Estimates, from a fitted model

# ML-estimated fundamental gap [eV]; ML-estimated point of fusion [kelvins]; ML-estimated thermal conductivity [W/(cm K)]; ML-estimated high-frequency dielectric constant; ML-estimated elastic modulus [GPa]
CuIn₀.₂₇Ga₀.₇₃O₁.₉Se₀.₁: 2.16, 1555, 0.036, 4.9, 132
YSrInAg2Te5: 1.12, 1205, 0.0052, 9, 46.5
BiBe₂LiTe₂Se₂: 0.95, 1146, 0.015, 9, 48.7
Na₅IO₆: 3.44, 1256, 0.026, 2.7, 84
RbEu₆InSe₁₁ (rubidium europium indium selenide): 1.10, 1480, 0.009, 7.9, 51
Cd₂GeS₄: 2.67, 1253, 0.018, 5.4, 49.1
Fe₀.₈Y₁.₂Zr₂O₇ (iron yttrium zirconium oxide): 2.47, 2030, 0.026, 4.5, 201
Nb3O6N [Cm]: 2.56, 1830, 0.025, 5.7, 192
Al₂SnS₄ (aluminum tin sulfide): 2.68, 1164, 0.014, 6.3, 49.1
K₅Sb₂P₃Se₆O₂₄: 4.21, 1006, 0.015, 2.9, 51
Li₃SmAs₂Se₈: 1.41, 867, 0.010, 6.6, 35.7
SnGeSe3: 1.55, 878, 0.012, 9, 34.4
KSbSr: 1.24, 1344, 0.014, 6.9, 36.6
Ba₂CoP₂O₇.₉S₀.₁: 3.79, 1555, 0.021, 2.8, 82
Bi₂Sn₂Cd₂Li₄Se₁₁: 1.30, 994, 0.0072, 8, 41.1
Ga₀.₈₂Cu₁.₁₈Se₂.₆₅ (gallium copper selenide): 1.04, 977, 0.036, 9, 48.4
LiAg₃TiTe₄ (lithium silver titanium telluride): 1.36, 969, 0.0076, 7.1, 27.1
Li₂CeN₂ (lithium cerium nitride): 2.05, 1630, 0.08, 7.1, 165
Cs₄Sb₂I₁₂Ni: 1.26, 821, 0.0028, 5.7, 17.1
S6Cl2O11: 3.91, 283, 0.026, 2.9, 14.8
Ba₂TmAlTe₅ (barium thulium aluminum telluride): 1.43, 1453, 0.0061, 6.8, 44.5
CeYSe₀.₉S₂.₁: 1.57, 1906, 0.014, 6.5, 83
Ga0.92Al0.08Te: 1.65, 1034, 0.047, 9, 38.9
SrMo₀.₇W₀.₃O₃ (strontium molybdenum tungsten oxide): 0.44, 1873, 0.10, 7.6, 203
NaB₃P₂Se₁₀ [I4₁/a, #88]: 2.53, 723, 0.015, 5.6, 25.8
PtBr₂ (platinum bromide): 1.87, 677, 0.038, 5.9, 22.6
C₀.₄₃P₀.₅₇ [Im-3m, #229]: 1.97, 649, 0.20, 5.8, 28.0
BK₂BrO₅ [P2₁, #4]: 4.70, 817, 0.012, 2.5, 33.0
LaSe₀.₂S₁.₈: 2.29, 1719, 0.012, 7.2, 88
NaKTeH₆Se₆: 2.05, 499, 0.0063, 4.9, 17.2
Tb₄InBiS₉ (terbium indium bismuth sulfide): 1.83, 1560, 0.0069, 7.6, 82
RbK₈B₂₁O₃₆: 5.89, 1012, 0.030, 2.3, 63